Estimated by a model fitted to DFT

* monoclinic HfO2, Ag on Hf's site next to S on O's site: ML-HSE06 binding energy (Fermi level at the host's own trapped hole's level) 2.48 eV
* cubic BN, N vacancy next to Na on the B sublattice: ML-HSE06 binding energy for all-neutral constituents 7.87 eV
* 4H-SiC, Cl on Si's site next to Si on C's site: ML-estimated HSE06 binding energy at E_F = mid-gap 1.83 eV
* wurtzite GaN, Ta on interstitial sites in charge state +4: ML-predicted HSE06 activation energy for migration 1.65 eV
* diamond cubic Si in Fd-3m, complex of the Si interstitial and an extra Cr atom between lattice sites at nearest-neighbour separation: estimated HSE06 energy gain upon Cr_i(+1) + Si_i(-1) → Cr_i–Si_i(0) 2.24 eV
* hafnon (HfSiO4), Cd at a site normally held by Si paired with an interstitial Hf atom at nearest-neighbour distance: surrogate HSE06 (remark: shallow levels aren't counted) energy of the 0/-1 transition above the valence band top 6.32 eV
* bulk 2H-WS2, interstitial Cl next to interstitial Mn: ML-predicted HSE06 binding energy (positive if they attract) (Cl_i(+1) + Mn_i(+1) → Cl_i–Mn_i(+2)) 0.39 eV
* low quartz (SiO2), I_O-Li_Si complex: surrogate HSE06 association energy for I_O(+2) + Li_Si(+1) → I_O–Li_Si(+3) 6.14 eV
* α-Al2O3, interstitially diffusing Ni in the +1 charge state: estimated HSE06 migration barrier 1.97 eV
* ZrO2, interstitial Na atoms [+1], tetragonal: ML-r2SCAN migration barrier 1.98 eV
* bixbyite In2O3, In on O's site next to interstitial Cl: surrogate HSE06 binding energy for In_O(+1) + Cl_i(+1) → In_O–Cl_i(+2) 0.4 eV
* wurtzite ZnO, chlorine on the oxygen site next to a chromium interstitial: ML-HSE06 association energy for Cl_O(+1) + Cr_i(+3) → Cl_O–Cr_i(+4) -1.65 eV